# Approximate values from a learned model for real and hypothetical materials

Compound, Functional, Remark, Predicted Tauc band gap [eV]
amorphous As21Bi24Te55, ML-r2SCAN with HSE06's shift, a learned potential made the glass; this method failed a lab check, 0.77
amorphous Ti0.91B0.09O1.955, ML-r2SCAN with HSE06's shift, a learned potential made the glass; this method failed a lab check, 4.00
amorphous Ni82Ta7Si6Zr5 oxide, ML-r2SCAN with HSE06's shift, a learned potential made the glass; this method failed a lab check, 4.29
amorphous Zn0.43Si0.31Al0.26O1.44, ML-r2SCAN with HSE06's shift, a learned potential made the glass; this method failed a lab check, 4.12
amorphous As43Ge19S20Se18, ML-r2SCAN with HSE06's shift, a learned potential made the glass; this method failed a lab check, 1.27
amorphous Ge40S34Te26, ML-r2SCAN with HSE06's shift, a learned potential made the glass; this method failed a lab check, 0.81
amorphous La0.68P0.16Si0.16O1.74, ML-r2SCAN with HSE06's shift, a learned potential made the glass; this method failed a lab check, 5.73
amorphous Al58Ti42 oxide, ML-r2SCAN with HSE06's shift, a learned potential made the glass; this method failed a lab check, 4.23